Machine-learning estimates, not calculations

1. zinc-blende GaAs, nearest-neighbour pair of Ge at a site normally held by Ga and N on the As sublattice: ML-HSE06 (remark: shallow levels aren't counted) transition level above valence band (+1/0) 1.09 eV
2. 4H-SiC (P63mc), B substituting for Si with one Au atom in place of a host Si atom as its nearest neighbour: ML-estimated HSE06 binding energy (positive if they attract) (Au_Si(-1) + B_Si(-1) → Au_Si–B_Si(-2)) -0.11 eV
3. 2H-MoS2 (P63/mmc), single Be atom replacing Mo directly beside one Ag atom in place of a host Mo atom: estimated HSE06 (remark: shallow levels aren't counted) 0/-1 charge-state transition energy above the VBM 0.25 eV
4. polar orthorhombic HfO2, complex of Al substituting for Hf and substitutional Lu on the Hf site at nearest-neighbour separation: surrogate HSE06 binding energy with the Fermi level at mid-gap -0.04 eV
5. θ-Al2O3, substitutional As on the Al sublattice diffusing with a Al vacancy with charge -1: estimated HSE06 migration energy 3.32 eV
6. monoclinic ZrO2 (P21/c), single Ba atom replacing Zr as a nearest neighbour of a single Ti atom replacing Zr: ML-HSE06 binding energy (positive if they attract) (Fermi level at the conduction band's bottom) -0.1 eV
7. wurtzite GaN, interstitial Cl next to interstitial Cl: estimated HSE06 (remark: shallow levels aren't counted) (-1/-2) level measured from the valence band maximum 3.12 eV
8. β-Ga2O3, N at an interstitial site paired with an interstitial Li atom at nearest-neighbour distance: ML-predicted HSE06 (remark: shallow levels aren't counted) +1/0 level relative to the VBM 2.12 eV
9. wurtzite ZnO, Fe_Zn + V_Zn complex in the -1 charge state: ML-r2SCAN rate-limiting migration barrier 1.32 eV
10. α-quartz SiO2, complex of substitutional Al on the Si sublattice and Fe substituting for Si: ML-estimated HSE06 (remark: shallow levels aren't counted) -1/-2 charge-state transition energy above the VBM 3.65 eV
11. Hf0.5Zr0.5O2 in hafnia's polar orthorhombic form, with Hf and Zr in alternate (001) planes, single K atom replacing Zr next to the N_O substitutional defect: estimated HSE06 (remark: shallow levels aren't counted) ε(+3/+2) referenced to the valence band edge 0.88 eV
12. wurtzite AlN (P63mc), iron in place of one aluminum atom next to a N_i interstitial: surrogate HSE06 complex binding energy for total charge 0 1.14 eV
13. BAs (F-43m), Re migration by the interstitial mechanism, zinc-blende, charge 0: ML-estimated r2SCAN rate-limiting migration barrier 2.24 eV
14. cubic BN, Hf_B-Na_i pair: surrogate HSE06 fixed-charge binding energy for Hf_B(-1) + Na_i(+1) → Hf_B–Na_i(0) 2.04 eV
15. C (Fd-3m), Te on C's site next to interstitial N: ML-predicted HSE06 (remark: shallow levels aren't counted) energy of the 0/-1 transition above the valence band top 4.44 eV
16. hexagonal La2O3, P on La's site next to interstitial Li: ML-HSE06 complex binding energy with E_F at the conduction band's bottom 1.39 eV